Ca<sub>3</sub>Cu<sub>2</sub>Zn<sub>4</sub> (space group C2/m, No. 12) | ML-PBEsol | heat of formation -0.21 eV per atom
ScMg<sub>4</sub>Ni (space group Cmmm, No. 65) | ML-r²SCAN | heat of formation -0.10 eV per atom
LaSbO<sub>4</sub> (space group P1, No. 1) | ML-HSE06 | heat of formation -2.37 eV per atom
Sb<sub>3</sub>Mn<sub>3</sub>O<sub>8</sub> (space group C2/m, No. 12) | ML-r²SCAN | heat of formation -1.66 eV per atom
NiMo<sub>2</sub>O<sub>6</sub> (space group Pbcn, No. 60) | ML-r²SCAN+U | heat of formation -1.82 eV per atom
Mg<sub>2</sub>MnAu<sub>8</sub> (space group Immm, No. 71) | ML-r²SCAN | heat of formation -0.33 eV per atom
RbC<sub>2</sub>Nb<sub>2</sub>N<sub>5</sub> (space group P1, No. 1) | ML-r²SCAN | heat of formation -0.60 eV per atom
MnTiV<sub>4</sub>O<sub>12</sub> (space group C2, No. 5) | ML-r²SCAN | heat of formation -2.61 eV per atom